1. monoclinic Ti₆NiPt₅ (#12): ML-r²SCAN elastic anisotropy (universal index) 0.7